We used a machine-learned model to estimate what the named method would give for every value below; these are not calculations or measurements. Some random noise has been added.

With the ML-predicted HSE06 functional, the neutral-pair binding energy for interstitial Fe as a nearest neighbour of substitutional C on the Ce site in CeO2 (Fm-3m) works out to 4.2 eV.
ML-predicted HSE06 neutral binding energy (referenced to the two isolated neutral defects, positive if pairing is favoured) for Si3N4 (P63/m) with H occupying one N site sitting right next to the Be-on-Si substitution: 3.47 eV.
The ML-predicted HSE06 data give the pair binding energy for Pd at an interstitial site and In at a site normally held by Ti in adjacent positions in the rutile TiO2 lattice (remark: all defects neutral) as 2.84 eV.
The entry for the nearest-neighbour configuration of one H atom in place of a host O atom and one Mn atom in an interstitial position in ZrSiO4 records the ML-predicted HSE06 pair binding energy (energy of the isolated neutral defects minus that of the neutral pair) as 2.7 eV.
Q: What is the ML-predicted HSE06 pair dissociation energy (energy needed to split the neutral pair into isolated neutral defects) for a complex of the Sn-on-Zn substitution and one La atom in place of a host Zn atom at nearest-neighbour separation in ZnS (F-43m)? A: about 0.98 eV.
We report the ML-predicted HSE06 pair dissociation energy (energy needed to split the neutral pair into isolated neutral defects) for Pd at an interstitial site captured by a vacancy on the Sc sublattice in Sc2O3 (Ia-3) as 8.43 eV.
The predicted defect-pair binding energy for substitutional Mn on the Cd site as a nearest neighbour of the Bi-on-Te substitution in CdTe (remark: all defects neutral), using ML-predicted HSE06, is 1.8 eV.
Next is the nearest-neighbour pair of interstitial S and substitutional Bi on the Si site in 4H-SiC, where ML-predicted HSE06 puts the pair binding strength (energy by which the neutral pair lies below its separate neutral constituents) at about 2.3 eV.
